Predictions of a model fitted to DFT for known or invented materials (not simulated directly)

| crystal | symmetry | method | effective mass of electrons [m_0] |
|---|---|---|---|
| AgScSrTe₃ | No. 62 | ML-r2SCAN+rVV10 | 0.78 |
| Bi₂LaSe₆Tl₃ | No. 12 | ML-r2SCAN+rVV10 | 0.237 |
| Rb₆S₇Sn₂ | No. 19 | ML-r2SCAN+rVV10 | 0.42 |
| Ba₂CaSe₃ | No. 164 | ML-r2SCAN+rVV10 | 0.44 |
| ordered Cs₀.₂₅Rb₀.₂₅Na₀.₅Br | No. 10 | ML-r2SCAN+rVV10 | 0.37 |
| C₁₂H₁₀CuIBr₄ | No. 2 | ML-r2SCAN+rVV10 | 5.9 |
| Ba2VBiO6 | Fm-3m | ML-r2SCAN+U | 1.80 |
| As₂H₁₇C₁₃Br₄ | No. 4 | ML-r2SCAN+rVV10 | 4.9 |
| LaTaSnO6 | P-1 | ML-r²SCAN | 1.04 |
| Rb₃S₆UZn₂ | No. 12 | ML-r2SCAN+rVV10 | 7.3 |
| MgNb₂O₉Ra₃ | No. 164 | ML-r²SCAN | 1.03 |
| Ag₂SrTe₂ | No. 164 | ML-r2SCAN+rVV10 | 0.149 |